Estimated by a model fitted to DFT

ML-estimated r2SCAN+rVV10 gives a C40 TaGe2 (0001)/MAX-phase V2GaC (0001) stack a work of separation of 5.33 J/m².
ML-estimated r2SCAN+rVV10 gives P6/mmm SrPd5(0001) on P21/m Ir4Si5(001) a work of separation of 4.46 J/m².
ML-estimated r2SCAN+rVV10 predicts that a trigonal PtSe2 (0001)/cubic Ir (100) stack has a work of separation of 2.02 J/m².
ML-estimated r2SCAN+rVV10 gives an orthorhombic PdSi (101)/wurtzite-stannite Cu2MgSiSe4 (010) stack (remark: this method failed a lab check: work of separation) a work of separation of 1.01 J/m².
ML-estimated r2SCAN+rVV10 predicts that a cubic BaZrO3 (110)/tetragonal AgInS2 (101) stack has a work of separation of 0.98 J/m².
ML-estimated r2SCAN+rVV10 predicts that Fddd TiSi2(111) on I4/mmm ZrH2(101) has a work of separation of 2.04 J/m².
ML-estimated r2SCAN+rVV10 gives Pm-3m BaMoO3(111) on Fd-3m CoAl2O4(111) (remark: this method failed a lab check: work of separation) a work of separation of 2.13 J/m².
ML-estimated r2SCAN+rVV10 predicts that a CsCl-type PrHg (110)/cubic BN (110) stack (remark: this method failed a lab check: work of separation) has a work of separation of 1.14 J/m².
ML-estimated r2SCAN+rVV10 predicts that an orthorhombic RbO (001)/cubic LiI (100) stack has a work of separation of 0.24 J/m².
ML-estimated r2SCAN+rVV10 gives a hexagonal Be (0001)/hexagonal Si3N4 (10-10) stack (remark: this method failed a lab check: work of separation) a work of separation of 2.24 J/m².
ML-estimated r2SCAN+rVV10 gives Fm-3m RbI(100) on R-3c LaAlO3(10-14) a work of separation of 0.37 J/m².
ML-estimated r2SCAN+rVV10 predicts that a rock-salt NdN (100)/cubic FeS2 (100) stack has a work of separation of 1.54 J/m².
ML-estimated r2SCAN+rVV10 gives an orthorhombic Ti3B4 (001)/hexagonal Ru (0001) stack a work of separation of 4.48 J/m².
ML-estimated r2SCAN+rVV10 predicts that a cubic LaSe (100)/6H SiC (10-10) stack (remark: this method failed a lab check: work of separation) has a work of separation of 2.52 J/m².
ML-estimated r2SCAN+rVV10 gives a monoclinic MoO2 (10-1)/cubic Ge (110) stack (remark: this method failed a lab check: work of separation) a work of separation of 1.21 J/m².
ML-estimated r2SCAN+rVV10 gives a WC-type MoP (10-11)/hexagonal Nb3S4 (11-20) stack a work of separation of 2.17 J/m².
ML-estimated r2SCAN+rVV10 gives a rock-salt PaAs (100)/cubic Rb2TeCl6 (110) stack (remark: this method failed a lab check: work of separation) a work of separation of 1.48 J/m².
ML-estimated r2SCAN+rVV10 predicts that a cubic SnF3 (111)/orthorhombic HfGeTe4 (010) stack has a work of separation of 0.22 J/m².
ML-estimated r2SCAN+rVV10 gives a cubic Fe (110)/cubic AlP (100) stack (remark: this method failed a lab check: work of separation) a work of separation of 2.46 J/m².
ML-estimated r2SCAN+rVV10 gives Pd (001)/SrVO3 (110) (remark: this method has passed no lab check, and failed one on pairs that react) a work of separation of 1.39 J/m².
ML-estimated r2SCAN+rVV10 predicts that a rutile RuO2 (100)/body-centered tetragonal In (110) stack has a work of separation of 1.82 J/m².
ML-estimated r2SCAN+rVV10 predicts that AgMg (110)/LaInO3 (001) (remark: this method failed a lab check: a work of adhesion's change between two substrates) has a work of separation of 1.76 J/m².
ML-estimated r2SCAN+rVV10 gives a tetragonal BaMoO4 (101)/orthorhombic perovskite NaMgF3 (101) stack a work of separation of 0.58 J/m².
ML-estimated r2SCAN+rVV10 predicts that an orthorhombic Si2N2O (110)/tetragonal CaMoO4 (101) stack has a work of separation of 1.15 J/m².